# Approximate values from a learned model for real and hypothetical materials

ML-r²SCAN gives CaTiAu₂Zn₂ (Immm) a shear modulus of elasticity of 29.9 GPa. ML-r2SCAN+U and PBEsol+U gives Sr₂CrNbO₆ (P6₃/mmc) an εs of 34.4. ML-HSE06 predicts that NiMnFeWO₆ (R3) has a predicted E_gap of 2.31 eV. ML-r²SCAN gives Ba₂RhSb₂ (I4/mmm) a plasma energy of 2.71 eV. ML-r²SCAN gives Ca₃Mo deposited on a-ZrO₂, with 7 O/nm² at the interface (remark: a learned potential made the glass) an unrelaxed interfacial separation energy per unit area of 3.30 J m-2. ML-r2SCAN+U gives NaCr(SO4)2 (C2/m) a hole effective mass mh* of 6.6 m0. ML-r2SCAN+rVV10 gives non-crystalline Si₂₄.₃B₁₆.₂O₃₂.₇N₂₆.₈ (remark: a learned potential made the glass) a formation energy of -1.90 eV per atom. ML-r²SCAN gives a Sn₁₀Hg₃Ge₆Te₂₀(010) slab (P2/c) a DFT-r2SCAN adsorption energy of atomic hydrogen of 0.43 eV. ML-HSE06 gives nickel(II) selenite (NiSeO₃) (R3̄) an ε∞ of 3.76. ML-r²SCAN predicts that TlBTeO6 (P312) (temperature: 300) has an isotopically pure average lattice thermal conductivity at 300 K (r2SCAN, BTE) of 8.5 W m⁻¹ K⁻¹. ML-HSE06 + spin-orbit coupling gives the interface of Al₀.₅₆₂₅Ga₀.₄₃₇₅As₀.₃₁₂₅Sb₀.₆₈₇₅ with AlₓGa₁₋ₓSb (x = 0.9375), (001) orientation, at the in-plane lattice constant of GaSb (remark: this method failed a lab check) a conduction band offset (second layer relative to the first layer) of 0.23 eV. ML-r²SCAN predicts that Ba₃Au₂Zn (Pnma) has an E_f of -0.57 eV per atom.